Estimates, from a fitted model

For each compound: ML-estimated elastic stiffness c_11 [gigapascals]; ML-estimated Young's modulus [GPa]; ML-estimated formation enthalpy [eV per atom]; ML-estimated highest phonon frequency [cm⁻¹]; ML-estimated compression modulus [gigapascals]
Al₃Sr is 86 80 -0.26 337 52
LaNb₂Co₁₉ is 229 189 -0.08 321 165
PrB₄.₉₈₉₅Te₀.₈₈₀₅ is 297 221 -0.59 998 125
SiB is 304 302 -0.07 813 152
LaRh4Sb12 [Im-3] is 174 131 -0.47 218 96
SrYb3AsO8 is 206 156 -3.2 804 126
Ca₃Al₂C₃O₁₂ is 243 167 -2.8 1419 116
Se₀.₉₉₇₅Ga₀.₀₀₂₅ is 18.9 25.1 0.02 240 14.3
RbPbF₃ [Pm3̄m] is 81 39.4 -2.6 277 36.5
Ga₀.₄Al₃.₆InAs₅ [F4̄3m] is 107 96 -0.51 378 71
Br₆Na₂Pt is 23.3 16.8 -1.0 248 15.6
Fe0.84Ge3.16 is 192 154 -0.03 273 107
Al₅Si is 123 81 -0.02 347 82
Lu₁₁Si₁₀ is 191 183 -0.9 353 105
Al₂InAs₃ is 118 93 -0.50 365 72
CaHf₂F₁₀ is 145 84 -4.1 632 64
Ir0.06Pt0.94 is 350 171 0.06 195 287
CeCo₂B₂N is 342 267 -0.8 908 198
BaCo₂As₁.₈₈N₀.₁₂ is 143 110 -0.64 325 71
TiTaV [Im3̄m] is 175 105 -0.03 290 142
Mn₂₃Ni₅₄Sn₂₃ is 154 117 -0.30 227 132
Zr₃.₇₄Sn₀.₂₆ is 144 102 -0.20 196 94
Ca₃MgS₄ is 118 102 -2.3 313 64
Zr3Cu3Si2O13 is 229 164 -2.8 1016 137
Li₀.₃TaS₁.₉₅O₀.₀₅ is 154 98 -1.3 473 79
TiC₀.₈₁₉Ge₀.₀₉₁ is 438 379 -0.9 710 205
KNaTeO₄ is 84 60 -1.7 789 45.2
RbNiI₃ is 27.6 18.6 -0.9 209 15.7
Lu₀.₂₅Dy₀.₇₅ is 75 63 -0.08 129 41.8
YSi₄Ni₉ is 262 213 -0.58 413 178
AlFe₂Si [Fm3̄m] is 375 337 -0.37 399 205
RuNbIn is 264 178 -0.22 246 185